platinum disulfide monolayer contacted by rhenium (10$\bar{1}$0) by ML-r²SCAN+rVV10 with HSE06 band edges (remark: this method failed a lab check) => electron barrier 1.82 eV
bismuth oxybromide monolayer contacted by Ta$_{2}$Se by ML-r²SCAN+rVV10 with HSE06 band edges (remark: this method failed a lab check) => electron barrier -0.41 eV
tin selenide monolayer contacted by zirconium silicon selenide by ML-r²SCAN+rVV10 with HSE06 band edges (remark: this method failed a lab check) => electron barrier 1.40 eV
gallium selenide monolayer contacted by nickel disilicide (110) by ML-r²SCAN+rVV10 with HSE06 band edges (remark: this method failed a lab check) => electron barrier 1.31 eV
gallium telluride monolayer contacted by palladium ditelluride by ML-r²SCAN+rVV10 with HSE06 band edges (remark: this method failed a lab check) => electron barrier 1.03 eV
gallium(II) sulfide monolayer contacted by purple plague (111) by ML-r²SCAN+rVV10 with HSE06 band edges (remark: this method failed a lab check) => electron barrier 0.58 eV
monolayer BiOI on ZrSiTe by ML-r²SCAN+rVV10 with HSE06 band edges (remark: this method failed a lab check) => electron barrier 0.10 eV
monolayer GaSe on ZrTe2 by ML-r²SCAN+rVV10 with HSE06 band edges (remark: this method failed a lab check) => electron barrier 1.62 eV
MoSSe monolayer (S side down) contacted by zirconium carbide (100) by ML-r²SCAN+rVV10 with HSE06 band edges (remark: this method failed a lab check) => electron barrier 0.13 eV
tin selenide monolayer contacted by platinum (100) by ML-r²SCAN+rVV10 with HSE06 band edges (remark: this method failed a lab check) => electron barrier 0.67 eV
tin monoxide monolayer contacted by iron (100) by ML-r²SCAN+rVV10 with HSE06 band edges (remark: this method failed a lab check) => electron barrier 1.83 eV
bismuth oxychloride monolayer contacted by AuIn$_{2}$ (111) by ML-r²SCAN+rVV10 with HSE06 band edges (remark: this method failed a lab check) => electron barrier -0.29 eV
gallium(II) sulfide monolayer contacted by aluminum (111) by ML-r²SCAN+rVV10 with HSE06 band edges (remark: this method failed a lab check) => electron barrier 0.62 eV
titanium trisulfide monolayer contacted by AuIn$_{2}$ (111) by ML-r²SCAN+rVV10 with HSE06 band edges (remark: this method failed a lab check) => electron barrier 0.17 eV
gallium selenide monolayer contacted by zirconium silicon sulfide by ML-r²SCAN+rVV10 with HSE06 band edges (remark: this method failed a lab check) => electron barrier 1.49 eV
monolayer SnSe2 on VN(100) by ML-r²SCAN+rVV10 with HSE06 band edges (remark: this method failed a lab check) => electron barrier 0.04 eV
titanium trisulfide monolayer contacted by zirconium ditelluride by ML-r²SCAN+rVV10 with HSE06 band edges (remark: this method failed a lab check) => electron barrier 0.42 eV
platinum diselenide monolayer contacted by gold (111) by ML-r²SCAN+rVV10 with HSE06 band edges (remark: this method failed a lab check) => electron barrier 0.80 eV
indium monoselenide monolayer contacted by silver (110) by ML-r²SCAN+rVV10 with HSE06 band edges (remark: this method failed a lab check) => electron barrier 0.10 eV
monolayer GeSe on Pt(111) by ML-r²SCAN+rVV10 with HSE06 band edges (remark: this method failed a lab check) => electron barrier 1.04 eV
zirconium nitride chloride monolayer contacted by zirconium silicon sulfide by ML-r²SCAN+rVV10 with HSE06 band edges (remark: this method failed a lab check) => electron barrier 0.34 eV
MoSi$_{2}$N$_{4}$ monolayer contacted by PdBi$_{2}$ by ML-r²SCAN+rVV10 with HSE06 band edges (remark: this method failed a lab check) => electron barrier 0.16 eV
tin diselenide monolayer contacted by Nb$_{2}$CS$_{2}$ by ML-r²SCAN+rVV10 with HSE06 band edges (remark: this method failed a lab check) => electron barrier 0.64 eV
α-In$_{2}$Se$_{3}$ monolayer (octahedral indium down) contacted by Ti$_{2}$CCl$_{2}$ by ML-r²SCAN+rVV10 with HSE06 band edges (remark: this method failed a lab check) => electron barrier -0.15 eV